La3Si gate electrode on amorphous hafnium silicate; ML-r²SCAN (remark: a learned potential made the glass); unrelaxed work of adhesion 2.66 J/m²
Os3Hf gate electrode on amorphous hafnium silicate; ML-r²SCAN (remark: a learned potential made the glass); unrelaxed work of adhesion 2.08 J/m²
crystalline WAlN2 gate electrode on amorphous zirconia, with 7 O/nm² at the interface; ML-r²SCAN (remark: a learned potential made the glass); unrelaxed work of adhesion 4.83 J/m²
IrNb gate electrode on amorphous hafnium oxide; ML-r²SCAN (remark: a learned potential made the glass); unrelaxed work of adhesion 3.30 J/m²
MgOs gate electrode on amorphous alumina; ML-r²SCAN (remark: a learned potential made the glass); unrelaxed work of adhesion 1.86 J/m²
largely disordered RuZr gate electrode on amorphous alumina, with 4.5 O/nm² at the interface; ML-r²SCAN (remark: a learned potential made the glass); unrelaxed work of adhesion 3.35 J/m²
CdTi gate electrode on amorphous silica; ML-r²SCAN (remark: a learned potential made the glass); unrelaxed work of adhesion 0.51 J/m²
Ta3Nb gate electrode on amorphous silica; ML-r²SCAN (remark: a learned potential made the glass); unrelaxed work of adhesion 2.57 J/m²
crystalline NbTc gate electrode on amorphous zirconia; ML-r²SCAN (remark: a learned potential made the glass); unrelaxed work of adhesion 3.09 J/m²
InAg gate electrode on amorphous zirconia; ML-r²SCAN (remark: a learned potential made the glass); unrelaxed work of adhesion 0.43 J/m²
GaZr gate electrode on amorphous alumina, with 4.5 O/nm² at the interface; ML-r²SCAN (remark: a learned potential made the glass); unrelaxed work of adhesion 2.75 J/m²
Cd3Hf gate electrode on amorphous hafnium oxide, with 7 O/nm² at the interface; ML-r²SCAN (remark: a learned potential made the glass); unrelaxed work of adhesion 3.78 J/m²
Ni3La gate electrode on amorphous zirconia, with 4.5 O/nm² at the interface; ML-r²SCAN (remark: a learned potential made the glass); unrelaxed work of adhesion 3.17 J/m²
Pd3Cd gate electrode on amorphous zirconia; ML-r²SCAN (remark: a learned potential made the glass); unrelaxed work of adhesion 1.05 J/m²
Sc3W gate electrode on amorphous alumina; ML-r²SCAN (remark: a learned potential made the glass); unrelaxed work of adhesion 4.12 J/m²
crystalline Ir3Sc gate electrode on amorphous hafnium oxide, with 4.5 O/nm² at the interface; ML-r²SCAN (remark: a learned potential made the glass); unrelaxed work of adhesion 3.75 J/m²
CdNi gate electrode on amorphous zirconia; ML-r²SCAN (remark: a learned potential made the glass); unrelaxed work of adhesion 0.67 J/m²
crystalline W3Ir gate electrode on amorphous zirconia; ML-r²SCAN (remark: a learned potential made the glass); unrelaxed work of adhesion 3.26 J/m²
crystalline OsC gate electrode on amorphous alumina; ML-r²SCAN (remark: a learned potential made the glass); unrelaxed work of adhesion 1.28 J/m²
Ca3Pt gate electrode on amorphous silica; ML-r²SCAN (remark: a learned potential made the glass); unrelaxed work of adhesion 2.49 J/m²
crystalline V3ZrC4 on amorphous HfO2; ML-r²SCAN (remark: a learned potential made the glass); unrelaxed work of adhesion 1.52 J/m²
crystalline Zr3HfN4 gate electrode on amorphous hafnium silicate; ML-r²SCAN (remark: a learned potential made the glass); unrelaxed work of adhesion 1.30 J/m²
crystalline MgNb gate electrode on amorphous hafnium silicate; ML-r²SCAN (remark: a learned potential made the glass); unrelaxed work of adhesion 1.93 J/m²
ReZr gate electrode on amorphous alumina, with 2 O/nm² at the interface; ML-r²SCAN (remark: a learned potential made the glass); unrelaxed work of adhesion 3.26 J/m²
AgP gate electrode on amorphous hafnium oxide; ML-r²SCAN (remark: a learned potential made the glass); unrelaxed work of adhesion 0.96 J/m²
HfTa gate electrode on amorphous alumina, with 4.5 O/nm² at the interface; ML-r²SCAN (remark: a learned potential made the glass); unrelaxed work of adhesion 2.83 J/m²
largely disordered La3Ta gate electrode on amorphous zirconia, with 2 O/nm² at the interface; ML-r²SCAN (remark: a learned potential made the glass); unrelaxed work of adhesion 4.44 J/m²
largely disordered Cr3Ca gate electrode on amorphous silica; ML-r²SCAN (remark: a learned potential made the glass); unrelaxed work of adhesion 3.27 J/m²
OsNi gate electrode on amorphous alumina; ML-r²SCAN (remark: a learned potential made the glass); unrelaxed work of adhesion 1.59 J/m²
Ti3Ir gate electrode on amorphous hafnium oxide, with 7 O/nm² at the interface; ML-r²SCAN (remark: a learned potential made the glass); unrelaxed work of adhesion 3.83 J/m²
OsTa gate electrode on amorphous hafnium oxide, with 2 O/nm² at the interface; ML-r²SCAN (remark: a learned potential made the glass); unrelaxed work of adhesion 3.55 J/m²
Al3Cd on amorphous Al2O3 with 2 O/nm² between them; ML-r²SCAN (remark: a learned potential made the glass); unrelaxed work of adhesion 2.01 J/m²